According to ML-RPBE, the (110) surface of TeSiAs₂ (No. 122) has an adsorption energy of S by RPBE of -0.22 eV.
According to ML-RPBE, the (001) surface of RuRh5 (Cmmm) has an adsorption energy of CH3 by RPBE of 0.71 eV.
According to an ML model of the study of adsorption in HSE06+D4 (starting from r2SCAN's structures), the (100) surface of ZrTi₂Pd₃ (No. 123) has an adsorption energy of F by HSE06+D4 of -2.62 eV.
At the ML-RPBE level, the (10-14) surface of ordered Nb₀.₅Ta₀.₅C (No. 166) shows an adsorption energy of H by RPBE of 0.22 eV.
At the ML model of the study of adsorption in HSE06 (starting from r2SCAN+rVV10's structures) level, the (11-20) surface of Mg₂Si₆Ge₄Se₁₈S₃ (No. 156) shows an adsorption energy of CO by HSE06 of -0.62 eV.
According to ML-RPBE, the (211) surface of Re3SnAs6 (I4/mmm) has an adsorption energy of CO by RPBE of -1.56 eV.
At the ML-RPBE level, the (011) surface of Ho₆Te₃C₄ (No. 8) shows an adsorption energy of S by RPBE of -1.99 eV.
According to an ML model of the study of adsorption in HSE06+D4 (starting from r2SCAN's structures), the (01-15) surface of YCoNi₂ (No. 166) has an adsorption energy of H by HSE06+D4 of -1.04 eV.
According to ML-RPBE, the (001) surface of Lu₂₀Pa₃HfTiAs₁₅C₃₂ (No. 8) has an adsorption energy of C by RPBE of 3.54 eV.
According to an ML model of the study of adsorption in HSE06 (starting from r2SCAN+rVV10's structures), the (010) surface of Ca₃Pt₂Ga₃ (No. 63) has an adsorption energy of S by HSE06 of -2.15 eV.
At the ML-RPBE level, the (110) surface of Hf₂InSb₃ (No. 115) shows an adsorption energy of N by RPBE of -0.85 eV.
According to ML-r²SCAN, the (103) surface of Sc2BiO2 (I4/mmm) has an adsorption energy of H by r2SCAN of -0.09 eV.